| formula | symmetry | method | lowest plasma frequency [eV] |
|---|---|---|---|
| Y₆Pt₅Ge | Cmmm | ML-r²SCAN | 3.8 |